Neural-network predictions

Formula; Space group; Functional; Result
Co8Ni23Cu; P4/mmm; ML-r2SCAN meta-GGA; absorptive part of the interband relative permittivity at 0.75 eV 37.2
PtAg3Mg4; P4/mmm; ML-r2SCAN meta-GGA; transverse sound velocity 2.09 km/s